Estimates, from a fitted model

ML-estimated fundamental gap [electron volts]:
Hg6.75Cd0.75As4Cl6: 1.87
Hg2Cd(SO3)2: 3.55
cubic Mn2GeH4 (space group Fd-3m): 2.15
Ir0.2Ru0.8O2: 0.48
PRuS4: 1.55
EuBiAs2O8: 3.14
Sr2SnNi2Se5: 0.66
TaCu2IO4: 2.22
K2MgCr4H4O16: 2.44
Ba2YAg5Se6: 1.55
Ag15P4O16Cl3: 2.68
Sn0.2Ca0.8S: 2.55
Zn0.01Ga0.98P0.99S0.02: 2.26
PdSeO: 1.08
Sb1.6P0.4IBrO2: 2.41
W0.99Mo0.01S2: 2.06
Te0.92Mn0.08: 0.61
Sm2.91Gd0.09RuO7: 1.44
Si0.046Ge0.945Al0.0085Co0.0004: 0.75
tetragonal Na0.5Tl0.5FeS2 (space group I-42d): 1.09
CaGeCl6 (space group R-3): 4.43
Bi3Te2SeI3: 0.57
ScTa0.75Sb0.25O4: 4.59
monoclinic Sr1.2Ba1.8Al2As4 (space group C2/c): 1.28